Machine-learning estimates for possibly hypothetical materials

CaCePd2Ge4 in Amm2, No. 38 | ML-r2SCAN | plasma energy 3.8 eV
Al4GeTeSe2 in C2/m, No. 12 | ML-r2SCAN | enthalpy of formation -0.5 eV atom⁻¹
Si channel with an amorphous Nd0.8Y0.2O1.5 dielectric | ML-r²SCAN with hybrid band edges (remark: a learned potential made the glass; this method failed a lab check; 4f levels left out) | barrier height for electrons going from the semiconductor to the insulator 1.6 eV
Au2TaF3 in P1, No. 1 | ML-r2SCAN | predicted VBM–CBM gap 0.0 eV